Approximate values: calculated results with some random noise added.

The entry for Ni-vacancy-assisted migration of Ni-site Pd in fcc Ni records the approximate r²SCAN solute-vacancy binding energy (positive = attractive) as 0.1 eV.
[approximate r²SCAN] The solute-vacancy binding energy (positive = attractive) for Cu-vacancy-assisted migration of Cu-site Si in fcc Cu is 0.1 eV.
What does approximate r²SCAN give for the solute-vacancy binding energy (positive = attractive) of Ir-vacancy-assisted migration of Ir-site Ti in fcc Ir? about -0.27 eV.
Within approximate r²SCAN, the solute-vacancy binding energy (positive = attractive) for Ti-vacancy-assisted migration of Ti-site Sn in hcp Ti comes to about 0.2 eV.
Turning to Au-vacancy-assisted migration of Au-site Mo in fcc Au, the approximate r²SCAN solute-vacancy binding energy (positive = attractive) amounts to about 0.1 eV.
Approximate r²SCAN | Zr migration by the vacancy mechanism in Ti (P63/mmc, hcp, on Ti's site, paired with a vacancy of Ti) | solute-vacancy binding energy (positive = attractive) | 0.10 eV
For Mo-vacancy-assisted migration of Mo-site W in bcc Mo, we find the approximate r²SCAN solute-vacancy binding energy (positive = attractive) to be about 0.03 eV.
The predicted solute-vacancy binding energy (positive = attractive) for Ru-vacancy-assisted migration of Ru-site Al in hcp Ru, using approximate r²SCAN, is 0.28 eV.
The short answer is that the approximate r²SCAN solute-vacancy binding energy (positive = attractive) for Au-vacancy-assisted migration of Au-site Zn in fcc Au is about 0.12 eV.
Approximate r²SCAN puts the solute-vacancy binding energy (positive = attractive) for Nb migration by the vacancy mechanism in Ag (Fm-3m, fcc, on Ag's site, paired with a vacancy of Ag) at about 0.00 eV.
The solute-vacancy binding energy (positive = attractive) for Ta-vacancy-assisted migration of Ta-site Ni in bcc Ta, according to approximate r²SCAN, is about 0.40 eV.
With approximate r²SCAN, the solute-vacancy binding energy (positive = attractive) for Mo-vacancy-assisted migration of Mo-site In in bcc Mo is about 0.58 eV.
If approximate r²SCAN is used for Ti-vacancy-assisted migration of Ti-site W in hcp Ti, the resulting solute-vacancy binding energy (positive = attractive) is 0.22 eV.
With approximate r²SCAN, the solute-vacancy binding energy (positive = attractive) for Nb-vacancy-assisted migration of Nb-site vanadium in bcc Nb is 0.25 eV.
Using approximate r²SCAN, we find that the solute-vacancy binding energy (positive = attractive) for Ir-vacancy-assisted migration of Ir-site Pt in fcc Ir is 0.24 eV.
Q: What is the approximate r²SCAN solute-vacancy binding energy (positive = attractive) for Ti-vacancy-assisted migration of Ti-site In in hcp Ti? A: about 0.1 eV.
